So the ML-estimated lattice constant a of R3̄m Sc₀.₉₉In₀.₀₁CuCa₀.₀₁O₂ is 2.938 Angstrom. So the ML-estimated lattice constant a of P6̄ Ni₁₂Sm₂As₇ is 9.39 Angstrom. So the ML-estimated lattice constant a of Pm3̄m Rb₂Sn₂Br₃Cl₃ is 4.448 Angstrom. So the ML-estimated lattice constant a of R3 BaRb₄Ge₃Se₉ is 11.75 Angstrom. So the ML-estimated lattice constant a of R-3m Cs3Sn2Au3 is 8.88 Angstrom. So the ML-estimated lattice constant a of I4/mmm Y₀.₇Ce₀.₃Mn₄Al₈ is 10.56 Angstrom. So the ML-estimated lattice constant a of P42/mnm NaVZnF6 is 6.59 Angstrom.